compound & space group & functional & remark & top zone-centre optical mode [cm⁻¹] \\
\hline
(C$_4$H$_{10}$O$_2$N)Cl·H$_2$O & P1, no. 1 & ML-r²SCAN & without LO-TO splitting & 3420 \\
Ge2AgO4 & C2/c & ML-r2SCAN+U & without LO-TO splitting & 833 \\
LiNiAsO$_4$ & Imma, no. 74 & ML-r2SCAN+U & without LO-TO splitting & 816 \\
LaDy$_3$ZrO$_8$ & C2/c, no. 15 & ML-r²SCAN & without LO-TO splitting & 664 \\
Pb$_2$PdO$_6$ & C2/c, no. 15 & ML-r²SCAN & without LO-TO splitting & 650 \\
BaOIn & Pnma, no. 62 & ML-r²SCAN & without LO-TO splitting & 405 \\
KAu$_3$GeS$_4$ & P6$_2$22, no. 180 & ML-r²SCAN & without LO-TO splitting & 395 \\
Tb2Ge2O7 & C2/m & ML-r2SCAN+D4 & without LO-TO splitting & 935 \\
FeSc$_2$GeO$_6$ & P1, no. 1 & ML-r2SCAN+U & without LO-TO splitting & 674 \\
Ca$_6$GdTa$_3$Bi$_3$MoO$_{22}$ & P$\bar{1}$, no. 2 & ML-r2SCAN+U & without LO-TO splitting & 822 \\
Nd$_6$FeCuIrO$_{15}$ & C2/c, no. 15 & ML-r2SCAN+U & without LO-TO splitting & 712 \\
CMn3O6 & P1 & ML-r2SCAN+U & without LO-TO splitting & 1373 \\
Sr$_6$Co$_3$GaO$_{12}$ & C2, no. 5 & ML-r2SCAN+U & without LO-TO splitting & 657 \\
Na$_3$Li$_2$Cr$_3$Ti$_4$O$_{12}$ & C2/m, no. 12 & ML-r2SCANh & without LO-TO splitting & 667 \\
Ba$_4$Mn$_2$PtO$_{10}$ & Cmce, no. 64 & ML-r2SCAN+U & without LO-TO splitting & 749 \\
Ag$_2$CdGeTe$_2$Se$_2$ & C2, no. 5 & ML-r2SCAN+rVV10 & without LO-TO splitting & 257 \\
TlBrO$_3$ & R3m, no. 160 & ML-r²SCAN & without LO-TO splitting & 759 \\
SrGa2As2O7 & R32 & ML-r²SCAN & without LO-TO splitting & 937 \\
BaGeOS$_2$ & P2$_1$2$_1$2$_1$, no. 19 & ML-r²SCAN & without LO-TO splitting & 779 \\
NiGe$_2$SiO$_7$ & P2$_1$, no. 4 & ML-r²SCAN & without LO-TO splitting & 1024 \\
CaAu$_3$ & Pm$\bar{3}$m, no. 221 & ML-r²SCAN & without LO-TO splitting & 175 \\
MgAl2S4 & Fddd & ML-r²SCAN & without LO-TO splitting & 511 \\
La3LuZr4O14 & R-3m & ML-r²SCAN & without LO-TO splitting & 740 \\
LaGaO$_2$S & P2$_1$/m, no. 11 & ML-r²SCAN & without LO-TO splitting & 633 \\